compound & symmetry & case & theory & ionization energy [eV] \\
\hline
Cu2Mo2O5Cl2(100) slab & No. 81 & from the bulk band edges & ML-HSE & 6.62 \\
Cs2CaSe2(010) slab & No. 72 & from the bulk band edges & ML-r2SCAN+rVV10 & 3.77 \\
FeS4 & C2/c & (110) surface, from the bulk band edges & ML-r2SCAN+rVV10 & 5.24 \\
ZnNi2TeO6(101) slab & No. 58 & from the bulk band edges & ML-HSE & 7.25 \\